{"compound": "KEr2CuSe4", "space_group": "#63", "method": "ML-r²SCAN+rVV10, quasi-harmonic to first order", "αV/3 at 300 K (r2SCAN) [×10⁻⁶ K⁻¹]": 14}
{"compound": "ZnPt", "space_group": "#221", "method": "ML-DFT (r2SCAN)", "average linear thermal expansion coefficient at 300 K [×10⁻⁶ K⁻¹]": 13}
{"compound": "SrAsScSe4", "space_group": "#62", "method": "ML-r²SCAN, quasi-harmonic to first order", "αV/3 at 300 K (r2SCAN) [×10⁻⁶ K⁻¹]": 15}
{"compound": "Mn3Sn3Mo3C2", "space_group": "#198", "method": "ML-DFT (r2SCAN)", "average linear thermal expansion coefficient at 300 K [×10⁻⁶ K⁻¹]": 12}
{"compound": "Ca6N3I2Br", "space_group": "#164", "method": "ML-DFT (r2SCAN)", "average linear thermal expansion coefficient at 300 K [×10⁻⁶ K⁻¹]": 16}
{"compound": "SrAg5", "space_group": "P6/mmm", "method": "ML-DFT (r2SCAN)", "average linear thermal expansion coefficient at 300 K [×10⁻⁶ K⁻¹]": 19}
{"compound": "NaSr3Li2As3O12", "space_group": "#169", "method": "ML-r²SCAN, quasi-harmonic to first order", "αV/3 at 300 K (r2SCAN) [×10⁻⁶ K⁻¹]": 15}
{"compound": "Cu3Mg", "space_group": "#221", "method": "ML-r²SCAN, quasi-harmonic to first order", "αV/3 at 300 K (r2SCAN) [×10⁻⁶ K⁻¹]": 17}
{"compound": "Zr3C2N", "space_group": "#15", "method": "ML-r²SCAN, quasi-harmonic to first order", "αV/3 at 300 K (r2SCAN) [×10⁻⁶ K⁻¹]": 6}
{"compound": "Ba2LuUO6", "space_group": "#225", "method": "ML-DFT (r2SCAN)", "average linear thermal expansion coefficient at 300 K [×10⁻⁶ K⁻¹]": 8}
{"compound": "TbHf9ReRh4", "space_group": "Cmcm", "method": "ML-r²SCAN, quasi-harmonic to first order", "αV/3 at 300 K (r2SCAN) [×10⁻⁶ K⁻¹]": 8}
{"compound": "CaRu", "space_group": "#63", "method": "ML-DFT (r2SCAN)", "average linear thermal expansion coefficient at 300 K [×10⁻⁶ K⁻¹]": 12}